Estimates, from a fitted model

Columns: ML-estimated total thermal conductivity [W/(m K)]; ML-estimated energy of formation [eV/atom]; ML-estimated characteristic Debye temperature [K]; ML-estimated bulk modulus [GPa]
SiTa4S4: 2.18 -1.0 289 114
CrNbS4: 5.1 -1.0 313 49.5
TaBr2As: 2.35 -0.77 148 24.7
K9InTe6: 0.86 -1.1 149 16.5
C7Br6: 2.60 0.14 155 10.8
HfRuSb: 10.4 -0.67 251 156
Gd2Dy2H2Pb2O9: 1.22 -2.7 300 93
Y6CoSe2: 1.47 -1.0 253 63
Rb3CdAg6I11: 0.186 -0.78 102 13.0
CuCo0.91Sn1.09S4: 1.91 -0.54 315 80
YbNiGe: 13.2 -0.72 247 101
orthorhombic Tl2CoSe2 (space group Ibam): 0.88 -0.35 133 29.5
Ca0.9Mg0.1SiO3: 2.98 -3.4 609 102
MnWS3: 8.3 -0.9 271 65
InO: 21.2 -1.6 274 93
DyZnSeO: 2.51 -2.3 264 85